Machine-learning estimates, not calculations

Ta5B6(111) grown on Cu(111) was studied in ML-r2SCAN+rVV10, where its work of interfacial separation equals 3.46 J/m^2.

Within ML-r2SCAN+rVV10, Fm-3m Ni(100) on C2/c VS4(010) (remark: this method failed a lab check: work of separation) is found to have a work of interfacial separation of 2.31 J/m^2.

Cu(111) grown on BaO2(110) was studied in ML-r2SCAN+rVV10 (remark: this method failed a lab check: work of separation), where its work of interfacial separation equals 0.68 J/m^2.

Within ML-r2SCAN+rVV10, PtTe(0001) grown on LaNbO4(110) (remark: this method failed a lab check: work of separation) is found to have a work of interfacial separation of 0.54 J/m^2.

Tc(10-10) grown on Ti2O3(11-20) was studied in ML-r2SCAN+rVV10, where its work of interfacial separation equals 2.57 J/m^2.

Within ML-r2SCAN+rVV10, cubic CsPbBr3(100) grown on MgSe(100) is found to have a work of interfacial separation of 0.39 J/m^2.

TaO2(100) grown on YZn(100) was studied in ML-r2SCAN+rVV10, where its work of interfacial separation equals 2.03 J/m^2.

Pm-3m ScRh3(111) on I4/mmm Li2CN2(101) was studied in ML-r2SCAN+rVV10 (remark: this method failed a lab check: work of separation), where its work of interfacial separation equals 0.96 J/m^2.

P42/mnm MoO2(001) on I-43d Sc4C3(100) was studied in ML-r2SCAN+rVV10 (remark: this method failed a lab check: work of separation), where its work of interfacial separation equals 3.4 J/m^2.

Within ML-r2SCAN+rVV10, AcOCl(001) grown on monoclinic ZrO2(111) is found to have a work of interfacial separation of 0.54 J/m^2.

Within ML-r2SCAN+rVV10, Ba2SnO4(001) grown on BaSe(100) is found to have a work of interfacial separation of 0.41 J/m^2.

Cmcm Fe3Al2Si4(021) on Fd-3m Si(110) was studied in ML-r2SCAN+rVV10 (remark: this method failed a lab check: work of separation), where its work of interfacial separation equals 2.65 J/m^2.